crystal & symmetry & functional & remark & result \\
\hline
film of crystalline W3Zn on a-ZrO2 & - & ML-r2SCAN & a learned potential made the glass & work of separation W_sep without relaxation 2.97 J m-2 \\
CaCu2BiO & P4/mmm, No. 123 & ML-r2SCAN+rVV10 & - & K_0 86 GPa \\